Estimated by a model fitted to DFT

PdGa(110) [P2_13]/InP(110) [F-43m] interface / ML-predicted r²SCAN+rVV10 (remark: this method failed a lab check: work of separation) / work per unit area to separate the interface into two free surfaces 1.7 J m⁻²
Fm-3m LiI(100) on Cmcm BaZnOS(010) / ML-predicted r²SCAN+rVV10 / work per unit area to separate the interface into two free surfaces 0.4 J m⁻²
SrZn2P2(10-11) [P-3m1]/PrOI(001) [P4/nmm] interface / ML-predicted r²SCAN+rVV10 / work per unit area to separate the interface into two free surfaces 0.2 J m⁻²
NiSi(001) [Pnma]/HfH2(101) [I4/mmm] interface / ML-predicted r²SCAN+rVV10 / work per unit area to separate the interface into two free surfaces 2.8 J m⁻²